Rough figures, taken from calculations and perturbed at random.

According to approximate r2SCAN meta-GGA, the free energy of segregation to grain boundaries for Cu dissolved in Co (hcp) at 600 K equals about -0.08 eV.
Q: What is the approximate r2SCAN meta-GGA free energy of segregation to grain boundaries for the Mg impurity in Rh at T = 600 K? A: 0.04 eV.
For the O impurity in Pt at T = 700 K, the free energy of segregation to grain boundaries at the approximate r2SCAN meta-GGA level of theory is -0.58 eV.
For the free energy of segregation to grain boundaries for the In impurity in Ag at T = 750 K, the approximate r2SCAN meta-GGA value is about 0.01 eV.
Evaluating the free energy of segregation to grain boundaries for the Ti impurity in Ru at T = 650 K with approximate r2SCAN meta-GGA gives about -0.17 eV.
What does approximate r2SCAN meta-GGA give for the free energy of segregation to grain boundaries of Ru in Pt at 750 K? about -0.1 eV.
Checked the approximate r2SCAN meta-GGA free energy of segregation to grain boundaries for Cu dissolved in Co (hcp) at 600 K and got about 0.12 eV.
The approximate r2SCAN meta-GGA number for the free energy of segregation to grain boundaries of the Ba impurity in Au at T = 550 K is -1.70 eV.
